Predictions of a model fitted to DFT for possibly hypothetical materials.

A N_Se center in Ga2GeSe (I-42d) was studied in ML-r2SCAN with HSE06 band edges (remark: further charges may be stable), where its (0/-) defect level above the top of the valence band equals 0.0 eV.